{"compound": "Cu(001)/CaCO3(10−14) (calcite structure)", "method": "ML-r²SCAN+rVV10 with HSE06 band edges", "Schottky barrier Φn [eV]": 3.5}
{"compound": "La4 S5 Se10 Ti3 Y2(102) slab", "space_group": "P-1, #2", "method": "ML-r²SCAN+rVV10", "VBM depth below vacuum [eV]": 5.7}
{"compound": "Ge3 In7", "space_group": "Pmma, #51", "method": "ML-r²SCAN", "formation energy from the elements [eV/atom]": 0.1}
{"compound": "amorphous (SiO2)0.889(P2O5)0.061(B2O3)0.05", "method": "ML-r²SCAN+rVV10", "remark": "a learned potential made the glass", "mass density (ρ) [g/cm^3]": 2.2}
{"compound": "Ag1 Ga2 La6", "space_group": "Immm, #71", "method": "ML-r²SCAN", "plasma energy [eV]": 1.6}
{"compound": "F12 Fe1 K2 Na3 Ni2", "space_group": "I-4m2, #119", "method": "ML-r²SCAN+U", "effective mass of electrons [m_0]": 30}
{"compound": "Na3 Sr1", "space_group": "Immm, #71", "method": "ML-r²SCAN", "bulk elastic modulus [GPa]": 9}
{"compound": "Ge1 K8 Na8 O12 Pb1", "space_group": "I-4m2, #119", "system": "chromium substitutional on sodium (Cr_Na)", "method": "ML-HSE", "remark": "further charges may be stable", "(-1/0) level relative to the valence band maximum [eV]": 3.1}
{"compound": "a-ZrO2 covered by Mg3Pb", "method": "ML-r²SCAN", "remark": "a learned potential made the glass; this method failed a lab check", "effective work function [eV]": 3.5}
{"compound": "Al0.625Ga0.375As0.625Sb0.375/In0.5Ga0.5Sb heterojunction, strained to InP (001)", "method": "ML-HSE06 + SOC", "remark": "this method failed a lab check", "barrier height for electrons going from Al0.625Ga0.375As0.625Sb0.375 to In0.5Ga0.5Sb [eV]": -0.3}
{"compound": "Ag6 Ge4 Zn5 Zr15", "space_group": "I4/mmm, #139", "method": "ML-r²SCAN", "shear elastic modulus [GPa]": 47}
{"compound": "Ge2 Mn5", "space_group": "R-3m, #166", "method": "ML-r²SCAN", "plasma energy [eV]": 3.0}
{"compound": "amorphous Si0.8La0.2O1.45N0.3", "method": "ML-r²SCAN", "remark": "a learned potential made the glass", "formation energy per atom [eV/atom]": -2.7}
{"compound": "Ba1 Si2 Te5", "space_group": "Pnma, #62", "system": "tellurium self-interstitial (Te_i)", "method": "ML-HSE", "remark": "further charges may be stable", "(0/+1) level relative to the valence band maximum [eV]": 0.4}
{"compound": "UNI", "space_group": "P4/nmm", "system": "neutral N vacancy, N-rich", "method": "ML-r²SCAN", "energy of formation [eV]": 3.7}
{"compound": "Ta", "space_group": "Pm-3n", "system": "dilute P solute", "method": "ML-r²SCAN", "solution enthalpy referenced to the pure solute element [eV]": -1.1}
{"compound": "amorphous lead gallium hafnium oxide (Pb0.76Ga0.16Hf0.08O1.16)", "method": "ML-r²SCAN+rVV10", "remark": "a learned potential made the glass", "modulus of elasticity [GPa]": 37}
{"compound": "F24 Ge3 Na6 Ni5", "space_group": "Pmn21, #31", "method": "ML-r²SCAN+U", "effective mass of electrons [m_0]": 14}
{"compound": "Fe2 Ga3 La9 S5", "space_group": "P-3m1, #164", "method": "ML-r²SCAN+rVV10", "plasma energy [eV]": 1.7}
{"compound": "amorphous Si0.93Sc0.07O1.38N0.39", "method": "ML-HSE", "remark": "a learned potential made the glass", "estimated band gap Eg including band-tail states [eV]": 4.6}
{"compound": "InGaBr2", "space_group": "Amm2", "method": "ML-r²SCAN", "estimated band gap [eV]": 1.3}
{"compound": "Te solute in Co at 500 K", "method": "ML-r²SCAN", "grain boundary segregation free energy [eV]": -0.9}
{"compound": "amorphous silicon boron sodium oxide (B/(Si+B+Na) = 0.46, Na/(Si+B+Na) = 0.06)", "method": "ML-r²SCAN+rVV10", "remark": "a learned potential made the glass", "formation energy per atom [eV/atom]": -2.8}
{"compound": "Ir3 O20 Th7(112) slab", "space_group": "P-1, #2", "method": "ML-r²SCAN", "surface energy [J m⁻²]": 1.2}
{"compound": "Cr(21-30) slab", "space_group": "P6/mmm, #191", "method": "ML-r²SCAN+D4", "work function Φ [eV]": 4.4}
{"compound": "monolayer InSe in contact with TiN(110)", "method": "ML-r²SCAN+rVV10", "unrelaxed work of separation W_sep [J m⁻²]": 2.4}
{"compound": "a-HfO2 covered by Zr3Sn", "method": "ML-r²SCAN", "remark": "a learned potential made the glass", "unrelaxed work of separation [J m⁻²]": 2.7}
{"compound": "Ga1 O9 V3", "space_group": "C2/c, #15", "system": "oxygen self-interstitial (O_i)", "method": "ML-HSE", "remark": "further charges may be stable", "(0/+1) level relative to the valence band maximum [eV]": 1.9}
{"compound": "Cu(001)/KBr(110) (rock salt structure)", "method": "ML-r²SCAN+rVV10", "remark": "this method failed a lab check", "reversible work per unit area to separate the interface into two free surfaces [J m⁻²]": 0.5}
{"compound": "Ge/Si0.125Ge0.875 on AlP(001)", "method": "ML-HSE06 + SOC", "remark": "this method failed a lab check", "barrier height for holes going from Ge to Si0.125Ge0.875 [eV]": 0.1}
{"compound": "interface between LaPt2 and GaSb(110)", "method": "ML-r²SCAN", "interface energy per unit area [J m⁻²]": 0.1}
{"compound": "β-ZrF4(010) slab", "method": "ML-r²SCAN", "surface energy [J m⁻²]": 0.4}